Machine-learning estimates, not calculations

Formula & Case & Method & Energy lowering upon pairing, La_Hf(-1) + Be_i(+2) → La_Hf–Be_i(+1) [eV] \\
\hline
monoclinic HfO2 & complex of La replacing a Hf atom and a Be interstitial & ML-HSE06 & 0.7 \\